# Surrogate-model predictions for known or invented materials

Calculations on F-43m SiC(110) on Fd-3m Zr(110) with ML-r²SCAN+rVV10 (remark: this method failed a lab check) yield a work of separation of 4.2 J/m².
Calculations on intermetallic LaAl3 (Pm-3m, No. 221) with ML-r²SCAN yield a bulk modulus of 65 GPa.
With ML-r²SCAN and r²SCAN+rVV10, we obtain for K3NbSiTe6 (Cm, No. 8) an electronic permittivity of 7.7.
Calculations on BL CaI2(H2O)2 with ML-r²SCAN+rVV10 (remark: this method failed a lab check) yield a work of separation of 0.33 J/m².